Machine-learning estimates, not calculations

Crystal	Method	Remark	Work of separation [J/m²]
orthorhombic Rb2PtS2(001) on top of hexagonal CdSe(11-20)	ML-estimated r2SCAN+rVV10	-	0.33
R-3m Bi(01-12) on P4/mbm Hf3Si2(110)	ML-estimated r2SCAN+rVV10	-	2.7
Im-3m W(110) on P-3m1 Pr2O2Se(0001)	ML-estimated r2SCAN+rVV10	this method failed a lab check: work of separation	1.86
tetragonal Co2B(211) on top of tetragonal CuInSe2(101)	ML-estimated r2SCAN+rVV10	this method failed a lab check: work of separation	1.6
cubic Ca(111) on top of rhombohedral CaCO3(0001)	ML-estimated r2SCAN+rVV10	this method failed a lab check: work of separation	0.88
orthorhombic HfTe5(010) on top of cubic Mg2Si(111)	ML-estimated r2SCAN+rVV10	this method failed a lab check: work of separation	0.41
P6/mmm BaAg5(0001) on Pm-3m Ti3InN(111)	ML-estimated r2SCAN+rVV10	-	2.52
α-Co2Si(101) on top of rhombohedral RbSmO2(10-11)	ML-estimated r2SCAN+rVV10	this method failed a lab check: work of separation	0.98
scheelite-type CaWO4(001) on top of tetragonal CaO2(001)	ML-estimated r2SCAN+rVV10	-	0.49
P63/mmc Sr(10-11) on I4/mcm Fe2B(101)	ML-estimated r2SCAN+rVV10	-	2.12
I4/mcm Hf2Ge(101) on Pnma IrSi(101)	ML-estimated r2SCAN+rVV10	-	3.51
R-3 CaSnO3(0001) on P63mc BeO(0001)A	ML-estimated r2SCAN+rVV10	-	2.7
cubic La(111) on top of orthorhombic ZrGe2(001)	ML-estimated r2SCAN+rVV10	-	2.48
triclinic CaGe2O5(010) on top of tetragonal XeF2(101)	ML-estimated r2SCAN+rVV10	-	0.42
orthorhombic ZrPtGe(001) on top of orthorhombic K2PtS2(011)	ML-estimated r2SCAN+rVV10	this method failed a lab check: work of separation	0.83
TiAl(101)/Mo2N(101)	ML-estimated r2SCAN+rVV10	this method has passed no lab check, and failed one on pairs that react	4.21